To the reader: each result here is what a machine-learned model estimates the named functional would give, not a calculation or measurement. Some random noise has been added.

The estimated HSE06 number for the E_bind (neutral defects, isolated defects minus complex) of substitutional Mn neighboring substitutional In in diamond cubic Si (Fd-3m) is about 0.2 eV.
As for interstitial Li next to interstitial Li in theta-Al2O3 (C2/m), the binding energy (positive if they attract) (between neutral defects) with estimated HSE06 comes out at about 0.56 eV.
Checked the estimated HSE06 trapping energy (energy released when the neutral cluster binds one more neutral interstitial) for an extra gold atom between lattice sites bound to the InV complex in Si (silicon) and got about 5.2 eV.
The table lists the estimated HSE06 pairing energy for neutral pair from neutral constituents (positive if bound) for the B-Ca pair (B_i–Ca_Ge) in diamond-cubic Ge (Fd-3m) as 3.7 eV.
In this work, the solute segregation energy (energy with the dopant at its preferred interface site less that with it in the semiconductor) for interstitial nitrogen at the boundary between Si(001) and a film of ZrAg (remark: an idealized interface) at the estimated r2SCAN level is -2.7 eV.
This section concerns a vacant site bordered by one Te and three Zn in substitutional positions in Si-I (remark: all defects neutral), whose cumulative binding energy in estimated HSE06 is about 8.5 eV.
Here the binding energy for neutral defects (energy cost of separating the pair) for interstitial Al next to interstitial H in zinc-blende SiGe (F-43m, an ordered alloy) is given by estimated HSE06 as 1.65 eV.
For the Ir(001)/Al₂O₃(100) (β-gallia type) interface with 1.1e15 sulfur atoms per square centimetre (remark: this method failed a lab check: a work of adhesion's change between two substrates), the relaxed interfacial work of separation at the estimated r2SCAN+rVV10 level of theory is about 0.6 J/m².
The short answer is that the estimated r2SCAN interfacial segregation energy for a single sulfur interstitial placed at the amorphous Ga₂O₃-on-Si(001) interface (remark: an idealized interface; a learned potential made the glass) is -2.86 eV.
